Surrogate-model predictions

crystal & case & method & binding energy (positive if they attract) (Te_O(0) + F_i(-1) → Te_O–F_i(-1)) [eV] \\
\hline
monoclinic HfO2 & extra, interstitial fluorine atom beside a Te_O substitution & ML-HSE06 & 0.77 \\